Estimates, from a fitted model

The standard ML-estimated Vickers hardness of K9TbTe6 is 47 HV. Meanwhile, the ML-estimated Vickers hardness of AgBC is 22.3 GPa. O9Pb3Sb2 displays an ML-estimated hardness of 800 HV.